{"compound": "PdNa2F4", "space_group": "P21/c, #14", "method": "ML-r²SCAN", "r2SCAN electronic dielectric constant": 2.4}
{"compound": "Al2ZnSi2O8", "space_group": "P-1, #2", "method": "ML-r²SCAN", "r2SCAN electronic dielectric constant": 2.5}